Neural-network predictions.

Calculations on cubic Fr2KRuF6 (francium potassium ruthenium fluoride) (#225) with ML-r2SCAN yield an estimated band gap of 0.77 eV.
With ML-r2SCAN, we obtain for tetragonal K2PuF6 (potassium plutonium fluoride) (#136) an estimated band gap of 1.52 eV.
Calculations on triclinic Ge4GaAlTiTa4O20 (#2) with ML-r2SCAN yield an estimated band gap of 2.07 eV.
Calculations on LaScZnGa (F-43m) with ML-r2SCAN yield an estimated band gap of 0.00 eV.
Calculations on Bi5O2S5 (C2/m) with ML-r2SCAN+rVV10 yield an estimated band gap of 0.00 eV.
With ML-r2SCAN+rVV10, we obtain for orthorhombic cesium tetrafluoroaurate(III) (#36) an estimated band gap of 2.87 eV.
With ML-r2SCAN+rVV10, we obtain for orthorhombic KTl3Cl4 (potassium thallium chloride) (#65) an estimated band gap of 2.80 eV.
With ML-r2SCAN, we obtain for hexagonal TaTi2C2N (#194) an estimated band gap of 0.00 eV.
Calculations on tetragonal CoBiSbO6 (#102) with ML-r2SCAN+U+rVV10 yield an estimated band gap of 0.15 eV.
Calculations on monoclinic Cd2MgTe3 (cadmium magnesium telluride) (#9) with ML-r2SCAN yield an estimated band gap of 1.77 eV.
With ML-r2SCAN, we obtain for monoclinic SbB3O6 (#5) an estimated band gap of 4.57 eV.
Calculations on monoclinic CdTl2CaFr2Cl12 (#13) with ML-r2SCAN+rVV10 yield an estimated band gap of 2.33 eV.
With ML-r2SCAN, we obtain for monoclinic Gd2ZrZn3O8 (gadolinium zirconium zinc oxide) (#5) an estimated band gap of 3.03 eV.
With ML-rev-vdW-DF2, we obtain for tetragonal VMo4S12 (vanadium molybdenum sulfide) (#87) an estimated band gap of 0.00 eV.
With ML-r2SCAN, we obtain for trigonal InTa3O9 (indium tantalum oxide) (#156) an estimated band gap of 3.32 eV.
With ML-r2SCAN, we obtain for tetragonal intermetallic V2Cu2Sc (#127) an estimated band gap of 0.00 eV.
With ML-r2SCAN, we obtain for MoAlGe (F222) an estimated band gap of 0.00 eV.
Calculations on monoclinic Sr3Sc6Al2N10 (strontium scandium aluminum nitride) (#10) with ML-r2SCAN+rVV10 yield an estimated band gap of 0.70 eV.
With ML-r2SCAN+rVV10, we obtain for SiTeO5 (P21) an estimated band gap of 2.76 eV.
With ML-r2SCAN, we obtain for tetragonal Ca4AmN5 (calcium americium nitride) (#87) an estimated band gap of 0.18 eV.
With ML-r2SCAN, we obtain for SbPd2Al5 (I4/mmm) an estimated band gap of 0.00 eV.
With ML-r2SCAN, we obtain for orthorhombic lanthanum digermanide (#65) an estimated band gap of 0.00 eV.
With ML-r2SCAN+rVV10, we obtain for triclinic Cd4Be2Mg8Ca4Sb6S9 (#2) an estimated band gap of 1.09 eV.
Calculations on trigonal intermetallic Ta3Mn8Ga (#156) with ML-r2SCAN yield an estimated band gap of 0.00 eV.
With ML-r2SCAN, we obtain for trigonal Mo2Ti9Ta12Mg9O8 (#164) an estimated band gap of 0.00 eV.
With ML-r2SCAN, we obtain for Ba5Mn3Si4RuPb3 (I4mm) an estimated band gap of 0.00 eV.
With ML-r2SCAN+rVV10, we obtain for hexagonal diantimony pentasulfide (#194) an estimated band gap of 0.77 eV.
With ML-TASK, we obtain for hexagonal Co5P3O12F (#176) an estimated band gap of 1.90 eV.
With ML-r2SCAN+rVV10, we obtain for Ba4Zr3TiO12 (P4/mmm) an estimated band gap of 2.58 eV.
With ML-r2SCAN, we obtain for YAsTe (P4/nmm) an estimated band gap of 0.00 eV.
Calculations on tetragonal niobium oxide phosphate with ML-r2SCAN yield an estimated band gap of 3.72 eV.
With ML-r2SCAN, we obtain for tetragonal Sr3Ca12Ga6Bi6As12Pd4 (#99) an estimated band gap of 0.00 eV.